Predictions of a model fitted to DFT for materials that may not exist.

crystal & space group & system & functional & result \\
\hline
Rb$_{2}$Be$_{3}$Po$_{3}$Te$_{2}$Pb & Pm & - & ML-r²SCAN+rVV10 & magnetization M 0.000 Bohr magnetons per atom \\
PuO(S$_{2}$O$_{7}$) & C2/m & - & ML-r²SCAN+rVV10 & elastic modulus c$_{66}$ 14.3 GPa \\
BaNi$_{2}$As & R$\bar{3}$m & - & ML-DFT (r2SCAN) & imaginary dielectric function ε$_{2}$ (interband only) at 2 eV 10.4 \\
Pb(111) on BaO(001) (rock salt structure) & - & - & ML-r²SCAN+rVV10 & vertical distance across the interface 3.08 Å \\
Y$_{18}$Ir$_{2}$RuO$_{36}$ & Immm & at T = 300 K & ML-DFT (r2SCAN) & median group velocity of heat-carrying phonons 3.34 km/s \\
SrSbO$_{3}$ & C2/m & - & ML-DFT (r2SCAN) & rate of change of the band gap with pressure 5 meV/GPa \\
LaAsSe$_{3}$ & R3m & - & ML-r²SCAN+rVV10 shifted to the HSE06 gap & n(0) 3.45 \\
MgRu5O8 & I-4m2 & - & ML-r²SCAN+U shifted to the HSE06 gap & direct absorption onset at α = 10 μm⁻¹ 1.39 eV \\